Estimated by a model fitted to DFT

Formula & Symmetry & System & Method & Eb for C(Al)^+2 + V(La)^0 ⇌ (C(Al)-V(La))^+2 (energy released on pairing) [eV] \\
\hline
rhombohedral lanthanum aluminium oxide & R-3c & C–vacancy defect pair (CAl–VLa) & ML-HSE06 & 1.31 \\